1. C$_{3}$H$_{7}$O$_{5}$P (P2$_{1}$/c, No. 14): ML-r²SCAN+rVV10 shifted to the HSE06 gap refractive index n (λ = 589 nm) 1.58
2. K$_{2}$TeCl$_{2}$F$_{4}$ (I4/mmm, No. 139): ML-r²SCAN+rVV10 shifted to the HSE06 gap refractive index n (λ = 589 nm) 1.78
3. N$_{15}$H$_{14}$B$_{2}$ (P$\bar{1}$, No. 2): ML-r²SCAN+rVV10 shifted to the HSE06 gap refractive index n (λ = 589 nm) 1.69
4. CsHF$_{2}$ (I4/mcm, No. 140): ML-r²SCAN shifted to the HSE06 gap refractive index n (λ = 589 nm) 1.43
5. C$_{6}$H$_{24}$I$_{2}$N$_{4}$O$_{2}$ (P2$_{1}$/c, No. 14): ML-r²SCAN+rVV10 shifted to the HSE06 gap refractive index n (λ = 589 nm) 1.71
6. Sr$_{3}$Hf$_{2}$O$_{7}$ (P4$_{1}$, No. 76): ML-r²SCAN shifted to the HSE06 gap refractive index n (λ = 589 nm) 1.94
7. AuGaTe$_{2}$ (P1, No. 1): ML-r²SCAN+rVV10 shifted to the HSE06 gap refractive index n (λ = 589 nm) 4.09
8. C14H15AlLuCl4NO2 (P-1): ML-r²SCAN+rVV10 shifted to the HSE06 gap refractive index n (λ = 589 nm) 1.78